Surrogate-model predictions for real and hypothetical materials (not first-principles results):

Task: estimate the ML-r²SCAN result for the (110) surface of AgZnIn3 (space group I4mm).
Answer: work function 4.08 eV

Task: estimate the ML-r²SCAN result for the (11-1) face of Os-Ru compound OsRu (space group #11).
Answer: work function 5.06 eV